# Output of a DFT surrogate (not calculations)

| Compound | Space group | Theory | Result |
|---|---|---|---|
| Ag₂MoBr₆(11-1) slab | C2/m | ML-r²SCAN+rVV10 | WF 6.17 eV |
| BaScGa₂Fe₃Ni | P-6m2 | ML-DFT-r2SCAN | shear modulus μ 35.9 GPa |